According to ML-r²SCAN+rVV10, Sr2NpIn4Bi7 (C2/c) has a reflectivity at 650 nm of 57 %. According to ML-DFT-r2SCAN, triclinic NiAu₂Zn₉ (P1̄, no. 2) has a reflectivity at 650 nm of 68 %.